Estimated by a model fitted to DFT

Formula; Theory; Remark; Work of separation [J/m²]
monoclinic InTaO4(110) with a face-centered cubic Rh(110) overlayer; estimated r²SCAN+rVV10; this method failed a lab check: work of separation; 1.63
ε-GaSe(0001) with a face-centered cubic Ac(111) overlayer; estimated r²SCAN+rVV10; this method failed a lab check: work of separation; 0.73
orthorhombic MoO3(100) with a tetragonal CuAlSe2(110) overlayer; estimated r²SCAN+rVV10; -; 0.64
tetragonal Cu2ZnSiTe4(110) with a L12 ThRh3(110) overlayer; estimated r²SCAN+rVV10; this method failed a lab check: work of separation; 2.52
rhombohedral La4Ti3O12(0001) with a palmierite-type Ba3V2O8(0001) overlayer; estimated r²SCAN+rVV10; -; 1.5
Pm-3m TiIr3(110) on Cc Cu2SiSe3(010); estimated r²SCAN+rVV10; this method failed a lab check: work of separation; 3.15
rhombohedral Ba3Nb2O8(01-12) with an orthorhombic LaScO3(001) overlayer; estimated r²SCAN+rVV10; -; 1.36
tetragonal LaCuOSe(100) with a cubic YZn(110) overlayer; estimated r²SCAN+rVV10; this method failed a lab check: work of separation; 1.68
monoclinic Ga2O3(100) with a FeB-type TiB(001) overlayer; estimated r²SCAN+rVV10; this method failed a lab check: work of separation; 2.47
cubic KMgF3(110) with a cubic Cu3TaSe4(110) overlayer; estimated r²SCAN+rVV10; -; 0.56
NaCl-type PaN(100) with a CrB-type TaB(001) overlayer; estimated r²SCAN+rVV10; -; 2.82
hexagonal TaB2(10-12) with a B1 NdTe(100) overlayer; estimated r²SCAN+rVV10; -; 2.16
I4/mmm TiAl3(001) on I4/mmm NbPd3(001); estimated r²SCAN+rVV10; -; 5.28
orthorhombic NiSi(001) with an orthorhombic CrB(111) overlayer; estimated r²SCAN+rVV10; -; 3.67
α-NdB3O6(10-1) with a cubic YMg(110) overlayer; estimated r²SCAN+rVV10; this method failed a lab check: work of separation; 1.25
P6/mmm AlB2(0001) on R-3m Bi2Se3(0001); estimated r²SCAN+rVV10; this method failed a lab check: work of separation; 0.98
trigonal HfS2(0001) with a CsCl-type TbMg(111) overlayer; estimated r²SCAN+rVV10; this method failed a lab check: work of separation; 1.87
tetragonal Ba4Sb2O(001) with a pyrochlore La2Sn2O7(100) overlayer; estimated r²SCAN+rVV10; -; 2.51
hexagonal YCu5(10-10) with a cubic Ir(111) overlayer; estimated r²SCAN+rVV10; -; 4.25
rhombohedral CaCN2(01-12) with a tetragonal MnIr(112) overlayer; estimated r²SCAN+rVV10; this method failed a lab check: work of separation; 1.44
orthorhombic BaCO3(101) with a tetragonal TiGa3(001) overlayer; estimated r²SCAN+rVV10; this method failed a lab check: work of separation; 0.74
rhombohedral Sr2NBr(10-14) with an orthorhombic MoGe2(001) overlayer; estimated r²SCAN+rVV10; this method failed a lab check: work of separation; 1.12
cubic LaAlO3(100) with a tetragonal WO3(001) overlayer; estimated r²SCAN+rVV10; -; 1.34
Tl(0001) on TiO2(001) (anatase structure); estimated r²SCAN+rVV10; this method failed a lab check: a work of adhesion's change between two substrates; 0.53